Approximate values from a learned model for known or invented materials (not calculations):

Task: estimate the ML-r²SCAN result for TlV3O8 (space group P2_1/m, #11) (remark: without LO-TO splitting).
Answer: ω_max(Γ) 1049 1/cm

Q: What does ML-r²SCAN give for KCu2(HPO4)(PO4) (space group P-1) (remark: without LO-TO splitting)?
A: The ω_max(Γ) is 2737 1/cm.

Q: What does ML-HSE06 give for KBRh3 (space group P1, #1) (remark: without LO-TO splitting)?
A: The ω_max(Γ) is 665 1/cm.

Task: estimate the ML-r2SCAN+rVV10 result for Ca3Mg9Sn4Te16 (space group P-3, #147) (remark: without LO-TO splitting).
Answer: ω_max(Γ) 293 1/cm

Q: What does ML-r²SCAN give for BaPt2F9 (space group C2, #5) (remark: without LO-TO splitting)?
A: The ω_max(Γ) is 611 1/cm.

Q: What does ML-r2SCANh give for Na2AgAlAs2 (space group Ibam, #72) (remark: without LO-TO splitting)?
A: The ω_max(Γ) is 344 1/cm.

Task: estimate the ML-r2SCAN+rVV10 result for Cs2AgP (space group Cmcm, #63) (remark: without LO-TO splitting).
Answer: ω_max(Γ) 280 1/cm

Task: estimate the ML-r²SCAN result for ZnCoS2 (space group Cm, #8) (remark: without LO-TO splitting).
Answer: ω_max(Γ) 329 1/cm

Q: What does ML-r²SCAN give for RbNaNiAs2 (space group Cmcm, #63) (remark: without LO-TO splitting)?
A: The ω_max(Γ) is 309 1/cm.

Q: What does ML-r2SCAN+U give for Eu2ScWO6 (space group P21/c) (remark: without LO-TO splitting)?
A: The ω_max(Γ) is 740 1/cm.

Task: estimate the ML-HSEsol result for NaYHgO3 (space group Cmcm, #63) (remark: without LO-TO splitting).
Answer: ω_max(Γ) 647 1/cm

Q: What does ML-r²SCAN give for Rb2SrTaO3F3 (space group P2_1, #4) (remark: without LO-TO splitting)?
A: The ω_max(Γ) is 829 1/cm.

Task: estimate the ML-r2SCAN+U result for LuAl3O6 (space group P4/nmm) (remark: without LO-TO splitting).
Answer: ω_max(Γ) 902 1/cm

Task: estimate the ML-r²SCAN result for Pr3Sc13O24 (space group P63/mmc) (remark: without LO-TO splitting).
Answer: ω_max(Γ) 754 1/cm

Task: estimate the ML-r²SCAN result for Sr3Ca12P7N3 (space group C2/m, #12) (remark: without LO-TO splitting).
Answer: ω_max(Γ) 482 1/cm

Q: What does ML-r2SCAN+rVV10 give for SrAgLuS3 (space group P2_1/m, #11) (remark: without LO-TO splitting)?
A: The ω_max(Γ) is 295 1/cm.